Surrogate-model predictions for materials that may not exist

We ran ML-r2SCAN on Y3Ge5 on 4H-SiC(0001) and found that its interface energy is 1.56 J/m².

We ran ML-r2SCAN on an Ir2P/Ga2AsP(001) Schottky junction and found that its interface energy is 0.85 J/m².

When Pd3P on c-BN(001) is calculated with ML-r2SCAN, the interface energy is 4.55 J/m².

When a CaSi/4H-SiC(0001) Schottky junction is calculated with ML-r2SCAN, the interface energy is 1.91 J/m².